Estimates, from a fitted model

Columns: ML-estimated lattice constant a [Å]; ML-estimated melting point T_m [K]; ML-estimated highest optical mode frequency [cm-1]
trigonal V$_{10}$SnP$_3$ [P-3m1, no. 164]: 7.30 1900 447
CeSiHIr [P4/nmm]: 4.176 1700 908
hexagonal Zr$_{1.3}$Nb$_{0.7}$Al$_{0.5}$Sn$_{0.5}$C [P6$_3$/mmc, no. 194]: 3.315 2400 586
rhombohedral BFe(BiO$_3$)$_2$ [R3c, no. 161]: 8.16 1200 1093
Nb3.24Al0.76 [Pm-3n]: 5.059 2100 309
hexagonal Cl$_3$LiMg [P6$_3$/mmc, no. 194]: 5.374 760 395
trigonal Si$_{0.6}$Ge$_{1.328}$Sb$_{1.82}$Te$_{4.64}$Sn$_{0.613}$ [P-3m1, no. 164]: 4.494 800 252
tetragonal Ba$_2$Ni$_2$Pb [P4/mbm, no. 127]: 8.07 1100 203